According to ML-r2SCAN, GaZnCu3 (P2_1/m) has an interband ε_2 at 1.5 eV of 22.3.
According to ML-r2SCAN+rVV10, MgZn3Ga8Se16 (C2) (at 300 K) has a volumetric heat capacity at constant volume of 1.62 MJ/(m³ K).